Estimates for ideal, clean interfaces

Compound & Functional & Remark & Work of separation [J/m²] \\
\hline
V$_2$AlC (0001)/Ta$_2$Se (001) & ML-predicted r2SCAN+rVV10 & - & 2.18 \\
Fm-3m Co2MnGe(110) on P-62m TaN(10-10) & ML-predicted r2SCAN+rVV10 & - & 3.79 \\
NiAl (110)/YAg (110) & ML-predicted r2SCAN+rVV10 & - & 2.66 \\
Mo (100)/bcc W (111) & ML-predicted r2SCAN+rVV10 & - & 5.7 \\
Pm-3m Ti3InN(100) on I4/mmm WSi2(101) & ML-predicted r2SCAN+rVV10 & - & 3.52 \\
PdGe (011)/MoP (10-10) & ML-predicted r2SCAN+rVV10 & - & 1.7 \\
FeRh (110)/Sc$_2$O$_3$ (110) & ML-predicted r2SCAN+rVV10 & this method failed a lab check: work of separation & 1.53 \\
Na$_3$OCl (110)/MgF$_2$ (100) & ML-predicted r2SCAN+rVV10 & - & 0.33 \\
Ag (111)/Y-terminated YB$_2$ (11−21) & ML-predicted r2SCAN+rVV10 & this method has passed no lab check, and failed one on pairs that react & 1.65 \\
LaZn (110)/La$_2$Zr$_2$O$_7$ (110) & ML-predicted r2SCAN+rVV10 & this method failed a lab check: work of separation & 1.19 \\
ZnGa$_2$O$_4$ (100)/OsP$_2$ (101) & ML-predicted r2SCAN+rVV10 & - & 2.27 \\
BaPd (010)/Ti$_3$AlC (110) & ML-predicted r2SCAN+rVV10 & - & 1.82 \\
TaIr$_3$ (100)/Mo$_2$GaC (0001) & ML-predicted r2SCAN+rVV10 & - & 6.43 \\
Fm-3m DyH2(110) on Ama2 Sr2GeSe4(010) & ML-predicted r2SCAN+rVV10 & this method failed a lab check: work of separation & 1.15 \\
YB$_2$ (10-11)/ZnGeN$_2$ (010) & ML-predicted r2SCAN+rVV10 & this method failed a lab check: work of separation & 2.77 \\
LiPd (0001)/Cu$_2$O (110) & ML-predicted r2SCAN+rVV10 & this method failed a lab check: work of separation & 2.02 \\
Zr$_3$Te (100)/YNi$_2$ (100) & ML-predicted r2SCAN+rVV10 & - & 3.03 \\
CaZrO$_3$ (010)/Al$_4$C$_3$ (0001) & ML-predicted r2SCAN+rVV10 & - & 1.49 \\
R-3m PdCoO2(01-15) on P63/mmc Be(0001) & ML-predicted r2SCAN+rVV10 & - & 3.48 \\
AlGaAs$_2$ (112) [zincblende (110)]/orthorhombic SrZrO$_3$ (001) & ML-predicted r2SCAN+rVV10 & - & 1.58 \\
LaScO$_3$ (100)/HgF$_2$ (110) & ML-predicted r2SCAN+rVV10 & - & 2.34 \\
Fm-3m TiC(100) on Pnnm OsP2(101) & ML-predicted r2SCAN+rVV10 & this method failed a lab check: work of separation & 2.89 \\
Mg (0001)/ThO$_2$ (111) & ML-predicted r2SCAN+rVV10 & this method failed a lab check: a work of adhesion's change between two substrates & 0.54 \\
TiAlN$_2$ (110) [rock salt (100)]/LaMg$_2$ (110) & ML-predicted r2SCAN+rVV10 & - & 1.37 \\